| Formula | Theory | Remark | Unrelaxed W_sep [J m-2] |
|---|---|---|---|
| amorphous ZrO2/Hf3Sc interface, with 2 interfacial O atoms per nm² | ML-r²SCAN | a learned potential made the glass | 4.56 |
| amorphous HfO2/largely disordered AlY interface, with 7 interfacial O atoms per nm² | ML-r²SCAN | a learned potential made the glass | 3.36 |
| amorphous Al2O3/Tl interface | ML-r²SCAN | a learned potential made the glass | 0.27 |
| Tl3Pt on amorphous HfO2 | ML-r²SCAN | a learned potential made the glass | 0.33 |